Estimates, from a fitted model

For each compound: ML-estimated fundamental gap [eV]; ML-estimated formation enthalpy [eV/atom]
NaZn2GaO4 is 3.63, -1.99
indium gallium arsenide (In0.14Ga0.86As) is 1.20, -0.39
Zn0.06Cd0.94Gd2MoS7 is 1.72, -1.40
CdIn0.3Fe0.7ClO2 is 2.12, -1.53
CdF3Na (P-1, no. 2) is 6.46, -2.63
praseodymium beryllium vanadium nitride (Pr2Be2VN5) is 1.90, -1.37
Na3GaTe3 is 2.06, -0.86
SrTm2MgO5 is 5.54, -3.58